Machine-learning estimates, not calculations

[estimated r2SCAN+rVV10] film of cubic PdCu₃(111) on D0a TaNi₃(010): work of separation per unit area = 3.9 J m⁻²